{"compound": "Ti6IrCu(100)", "space_group": "I4/mmm", "method": "ML-RPBE", "ΔE_NH* (RPBE) [eV]": -2.0}